Estimated by a model fitted to DFT

tetragonal BiOI(001)/cubic CsBr(100) by ML-r2SCAN+rVV10 -> ideal work of separation 0.1 J m⁻²
trigonal TiSe2(0001)/hexagonal Ti(0001) by ML-r2SCAN+rVV10 -> ideal work of separation 2.7 J m⁻²
hexagonal GaN(11-20)/tetragonal Sr2ZnN2(001) by ML-r2SCAN+rVV10 -> ideal work of separation 2.1 J m⁻²
cubic ScSe(100)/tetragonal Sr2TiO4(001) by ML-r2SCAN+rVV10 (remark: this method failed a lab check: work of separation) -> ideal work of separation 1.7 J m⁻²
orthorhombic CaCl2(100)/rhombohedral RbDyS2(11-20) by ML-r2SCAN+rVV10 -> ideal work of separation 0.6 J m⁻²
Os(0001)–YTaO4(010) interface by ML-r2SCAN+rVV10 (remark: this method failed a lab check: a work of adhesion's change between two substrates) -> ideal work of separation 0.9 J m⁻²
Au(001)–NbB(111) interface by ML-r2SCAN+rVV10 (remark: this method has passed no lab check, and failed one on pairs that react) -> ideal work of separation 3.3 J m⁻²
β′-TaRu(101)/hexagonal BeO(11-20) by ML-r2SCAN+rVV10 (remark: this method failed a lab check: work of separation) -> ideal work of separation 1.1 J m⁻²
AuCu3-type TmIn3(110)/cubic Rb2S(110) by ML-r2SCAN+rVV10 (remark: this method failed a lab check: work of separation) -> ideal work of separation 0.8 J m⁻²
cubic TbHg(100)/tetragonal Hf5Te4(100) by ML-r2SCAN+rVV10 -> ideal work of separation 1.7 J m⁻²
2H-AgAlO2(10-10)/cubic PbS(110) by ML-r2SCAN+rVV10 -> ideal work of separation 0.6 J m⁻²
hexagonal InGaO3(10-12)/cubic MgSe2(100) by ML-r2SCAN+rVV10 -> ideal work of separation 1.2 J m⁻²
I4/mmm SnF4(001) on P4/nmm SnO(001) by ML-r2SCAN+rVV10 -> ideal work of separation 0.4 J m⁻²
tetragonal AlInAs2(001) [zincblende (100)]/tetragonal SmSF(001) by ML-r2SCAN+rVV10 -> ideal work of separation 0.4 J m⁻²
Cr(110)–YAlO3(100) interface by ML-r2SCAN+rVV10 (remark: this method failed a lab check: a work of adhesion's change between two substrates) -> ideal work of separation 2.1 J m⁻²
hexagonal WC(11-20)/hexagonal Ru(10-11) by ML-r2SCAN+rVV10 -> ideal work of separation 6.2 J m⁻²